Note: every value here is a machine-learned estimate of the named method's result; none was calculated or measured. Some random noise has been added.

For reference, the estimated HSE06 pairing energy (neutral pair from neutral constituents, energy cost of separating the pair) for S on C's site next to interstitial Hf in 3C-SiC (F-43m) is -0.2 eV.
Applied to an interface between a-Zn0.7Zr0.3O1.3 and silicon(001) containing a single Nb interstitial (remark: an idealized interface; a learned potential made the glass), estimated r2SCAN gives the segregation energy (dopant energy at the best interface site minus that inside the semiconductor) as about -1.1 eV.
As for the As$_\text{O}$-Nb$_\text{i}$ associate in ferroelectric orthorhombic hafnium(IV) oxide, the binding energy (positive if they attract) (between neutral defects) with estimated HSE06 comes out at about 4.06 eV.
For a system consisting of the interface between titanium nitride (001) and B-ended magnesium diboride (0001) (aluminium diboride structure) containing F at an areal density of 6.1 nm^-2 (remark: not checked against measurements), the estimated r2SCAN film-substrate work of separation (including relaxation, with the impurity remaining on the surface where it is more stable) is 0.2 J m⁻².
For Ba on Be's site next to interstitial Cu in wurtzite BeO (P63mc), estimated HSE06 gives the complex binding energy (positive = bound) for neutral defects as 1.0 eV.
